Estimated by a model fitted to DFT

ferroelectric orthorhombic HfO$_2$, calcium on the hafnium site neighboring indium on the hafnium site
functional: ML-HSE06
remark: shallow levels aren't counted
(0/1-) defect level above the top of the valence band: 0.85 eV

rhombohedral LaAlO$_3$, silicon on the lanthanum site neighboring titanium on the lanthanum site
functional: ML-HSE06
remark: shallow levels aren't counted
(2+/1+) defect level above the top of the valence band: 3.23 eV

h-BN [P63/mmc], F on N's site next to a vacancy of N
functional: surrogate HSE06
remark: shallow levels aren't counted
(2+/1+) defect level above the top of the valence band: 1.56 eV

Si2N2O [Cmc21], As on Si's site next to a vacancy of O
functional: ML-predicted HSE06
remark: shallow levels aren't counted
(1-/2-) defect level above the top of the valence band: 5.71 eV